* Ag₂CaGeSe₂S₂ (Fmm2), In-on-Se substitution, at the chemical potential limit most favorable to the defect: ML-r²SCAN with HSE06 band edges (remark: further charges may be stable) formation energy with Fermi level at valence band top (charge +1) 2.05 eV
* barium silver tin sulfide (BaAg₂SnS₄) (P3₁21), La-on-Ba substitution, at the chemical potential limit most favorable to the defect: ML-r²SCAN with HSE06 band edges (remark: further charges may be stable) formation energy with Fermi level at valence band top (charge +1) -0.38 eV
* CaIn₆P₆Se₄S₁₈ (C2/m), Ca monovacancy, at the chemical potential limit most favorable to the defect: ML-r²SCAN+rVV10 with HSE06 band edges (remark: further charges may be stable) formation energy with Fermi level at valence band top (charge +1) 1.52 eV
* yttrium gallium oxide (Y₃Ga₅O₁₂) (Ia3̄d), F-on-O substitution, at the chemical potential limit most favorable to the defect: ML-r²SCAN with HSE06 band edges (remark: further charges may be stable) formation energy with Fermi level at valence band top (charge +1) -2.84 eV
* Sc₆PdSe₂S₁₂ (P1̄), P-on-S substitution, at the chemical potential limit most favorable to the defect: ML-r²SCAN+rVV10 with HSE06 band edges (remark: further charges may be stable) formation energy with Fermi level at valence band top (charge +1) 1.99 eV
* calcium cadmium arsenide (Ca₂CdAs₂) (Cmc2₁), As monovacancy, at the chemical potential limit most favorable to the defect: ML-r²SCAN+rVV10 with HSE06 band edges (remark: further charges may be stable) formation energy with Fermi level at valence band top (charge +1) 0.66 eV
* calcium copper phosphide (CaCuP) (P6₃/mmc), Se-on-P substitution, at the chemical potential limit most favorable to the defect: ML-r²SCAN with HSE06 band edges (remark: further charges may be stable) formation energy with Fermi level at valence band top (charge +1) 1.64 eV
* ordered Hg₀.₂₅Cd₀.₇₅S (P4̄3m), In-on-Cd substitution, at the chemical potential limit most favorable to the defect: ML-r²SCAN+rVV10 with HSE06 band edges (remark: further charges may be stable) formation energy with Fermi level at valence band top (charge +1) -1.20 eV
* SrWON₂ (P1), interstitial H atom, at the chemical potential limit most favorable to the defect: ML-r²SCAN with HSE06 band edges (remark: further charges may be stable) formation energy with Fermi level at valence band top (charge +1) -0.25 eV
* copper indium gallium sulfide (Cu₂InGaS₄) (I4̄), Ni-on-In substitution, at the chemical potential limit most favorable to the defect: ML-r²SCAN with HSE06 band edges (remark: further charges may be stable) formation energy with Fermi level at valence band top (charge +1) 0.49 eV
* ordered Ga₀.₅Al₁.₅O₃ (P1̄), N-on-O substitution, at the chemical potential limit most favorable to the defect: ML-r²SCAN with HSE06 band edges (remark: further charges may be stable) formation energy with Fermi level at valence band top (charge +1) 1.43 eV
* neodymium lithium sulfide (NdLiS₂) (P2₁/c), Nd monovacancy, at the chemical potential limit most favorable to the defect: ML-r²SCAN with HSE06 band edges (remark: further charges may be stable) formation energy with Fermi level at valence band top (charge +1) 2.11 eV